Estimates, from a fitted model

# ML-estimated Debye temperature Θ_D [K]; ML-estimated enthalpy of formation from the elements [eV atom⁻¹]; ML-estimated total thermal conductivity [W/mK]; ML-estimated volume per atom [Å³ per atom]
CeMn4Ge12 = 370 -0.22 5.6 16.70
Bi<sub>2</sub>FeH<sub>10</sub>O = 230 -0.10 1.22 11.48
Ti3InCN = 560 -1.13 16.8 12.95
LuSn<sub>6</sub>Co<sub>6</sub> = 370 -0.23 11.0 16.73
Ti<sub>0.92</sub>In<sub>0.08</sub> = 380 -0.08 6.7 17.80
Pb<sub>2</sub>CuO<sub>3</sub> = 210 -1.01 2.40 15.79
EuAl = 230 -0.41 5.2 27.9
RbMnIn<sub>3</sub> [Pm-3m] = 180 -0.12 10.4 28.3
SiSb<sub>2</sub>Pt = 240 -0.40 8.7 22.4
Sm2CdNi1.8914Pd0.0386 = 230 -0.38 15.1 20.9
LaSb2Rh3 = 270 -0.80 8.3 19.39
Rh<sub>0.9</sub>Pt<sub>0.1</sub>La<sub>2</sub> = 160 -0.61 0.85 28.5
NbCuH = 390 -0.15 30.5 10.65
NaPd<sub>2</sub>As<sub>2</sub> = 240 -0.47 24.2 18.38
Ta<sub>3</sub>VSe<sub>8</sub> = 200 -0.87 2.91 21.7
KNaZrTe3 [Pnma] = 160 -1.15 0.70 33.3